Machine-learning estimates, not calculations

HfZrO4 (space group Pc, No. 7), nitrogen–carbon defect pair (N_i–C_Zr), ordered alloy phase; surrogate HSE06 (remark: shallow levels aren't counted); trap level E_t − E_v (5+/3+): 1.01 eV
baddeleyite-type HfO2, nickel–tantalum defect pair (Ni_i–Ta_Hf); estimated HSE06 (remark: shallow levels aren't counted); trap level E_t − E_v (2+/+): 2.91 eV
monoclinic ZrO2 (space group P21/c), Sn on Zr's site next to interstitial O; ML-HSE06 (remark: shallow levels aren't counted); trap level E_t − E_v (+/0): 1.06 eV
wurtzite AlN (space group P63mc), S on N's site next to Sn on Al's site; estimated HSE06; E_bind (energy cost of separating the pair) for Fermi level at the conduction band minimum: 1 eV
beta-Si3N4 (space group P63/m), Al on Si's site next to Ca on Si's site; ML-estimated HSE06; E_bind (energy cost of separating the pair) for Fermi level at the valence band maximum: 0.78 eV
2H-WS2, silicon–silver defect pair (SiW–AgW); ML-predicted HSE06; E_bind (energy cost of separating the pair) for Fermi level in the middle of the gap: 0.49 eV
h-BN (space group P63/mmc, No. 194), oxygen–beryllium defect pair (O_i–Be_B); ML-estimated HSE06; E_bind (energy cost of separating the pair) for Fermi level at the conduction band minimum: -0.87 eV
bixbyite In2O3 (space group Ia-3), N on O's site next to P on In's site; ML-HSE06 (remark: shallow levels aren't counted); trap level E_t − E_v (3+/+): 1.28 eV
InGaZnO4 (space group P2/m, No. 10), vacancy–aluminum defect pair (VZn–AlIn), ordered alloy phase; ML-estimated HSE06 (remark: shallow levels aren't counted); trap depth E_c − E_t (+/2−): 1.75 eV
MgO (space group Fm-3m, No. 225), tellurium–magnesium defect pair (TeO–MgO); ML-estimated HSE06 (remark: shallow levels aren't counted); trap level E_t − E_v (2+/0): 3.96 eV
diamond cubic Si, cobalt–vacancy defect pair (Co_i–V_Si); estimated HSE06 (remark: shallow levels aren't counted); trap level E_t − E_v (−/2−): 1.11 eV
alpha-SnO, phosphorus–gallium defect pair (PO–GaSn); ML-predicted HSE06 (remark: shallow levels aren't counted); trap level E_t − E_v (0/−): 0.56 eV
α-quartz GeO2, vanadium interstitial adjacent to a titanium-on-germanium substitution; estimated HSE06; E_bind (energy cost of separating the pair) for Ti_Ge^0 + vanadium_i^0 → (Ti_Ge–vanadium_i)^0: 0.45 eV
beta-Ga2O3 (space group C2/m), C on O's site next to Fe on Ga's site; ML-HSE06; E_bind (energy cost of separating the pair) for C_O^4+ + Fe_Ga^+ → (C_O–Fe_Ga)^5+: 0.16 eV
fluorite-type CaF2, chlorine–vacancy pair moving on the fluorine sublattice, q=-1; estimated HSE06; migration barrier: 3.24 eV
SiC (space group F-43m), P migration by the interstitial mechanism, 3C, charge +3; ML-predicted r2SCAN; migration barrier: 2.43 eV
wurtzite GaN (space group P63mc), C on N's site next to interstitial F; estimated HSE06; E_bind (energy cost of separating the pair) for C_N^0 + F_i^- → (C_N–F_i)^-: 0.63 eV
corundum Al2O3, interstitial sulfur diffusion, q=0; surrogate r2SCAN; migration barrier: 1.37 eV
rhombohedral LaAlO3, interstitial vanadium diffusion, q=+5; ML-r2SCAN; migration barrier: 2.54 eV
zinc-blende ZnS, interstitial fluorine diffusion, q=+1; ML-r2SCAN; migration barrier: 1.38 eV
2H-WSe2 (space group P63/mmc), Mn on W's site next to interstitial F; estimated HSE06; E_bind (energy cost of separating the pair) for Mn_W^- + F_i^- → (Mn_W–F_i)^2-: -0.34 eV
Cu2O (space group Pn-3m), W on Cu's site next to interstitial vanadium (V, which isn't a vacancy); ML-predicted HSE06; E_bind (energy cost of separating the pair) for W_Cu^+ + vanadium_i^2+ → (W_Cu–vanadium_i)^3+: -0.78 eV
alpha-quartz SiO2, iron–fluorine defect pair (Fe_i–F_O); ML-estimated HSE06; E_bind (energy cost of separating the pair) for F_O^0 + Fe_i^0 → (F_O–Fe_i)^0: 1.59 eV
C-type Y2O3, nitrogen–molybdenum defect pair (NO–MoY); ML-predicted HSE06 (remark: shallow levels aren't counted); trap depth E_c − E_t (2+/+): 3.4 eV
CuAu-I ordered InGaAs2, tantalum–nitrogen defect pair (TaGa–NAs), ordered alloy phase; ML-estimated HSE06; E_bind (energy cost of separating the pair) for neutral pair from neutral constituents: 0.46 eV
HfSiO4 (space group I41/amd, No. 141), yttrium–tin defect pair (YHf–SnHf); surrogate HSE06; E_bind (energy cost of separating the pair) for neutral pair from neutral constituents: 0.16 eV
diamond-cubic Ge (space group Fd-3m, No. 227), nitrogen–vacancy defect pair (N_i–V_Ge); estimated HSE06 (remark: shallow levels aren't counted); trap level E_t − E_v (+/0): 0.04 eV
hexagonal La2O3 (space group P-3m1, No. 164), oxygen–nickel defect pair (O_i–Ni_i); ML-estimated HSE06; E_bind (energy cost of separating the pair) for Ni_i^0 + O_i^2- → (Ni_i–O_i)^2-: 0.55 eV
wurtzite ZnO (space group P63mc, No. 186), carbon–carbon defect pair (C_i–C_i); ML-HSE06; E_bind (energy cost of separating the pair) for C_i^0 + C_i^+ → (C_i–C_i)^+: 1.92 eV
zinc-blende GaP (space group F-43m), Te on P's site next to interstitial Cr; ML-estimated HSE06 (remark: shallow levels aren't counted); trap level E_t − E_v (2+/+): 0.87 eV
rutile TiO2 (space group P42/mnm, No. 136), copper–gallium defect pair (Cu_i–Ga_Ti); surrogate HSE06; E_bind (energy cost of separating the pair) for Ga_Ti^- + Cu_i^+ → (Ga_Ti–Cu_i)^0: 0.25 eV
bulk 2H-MoS2, interstitial rhenium diffusion, q=0; ML-r2SCAN; migration barrier: 1.37 eV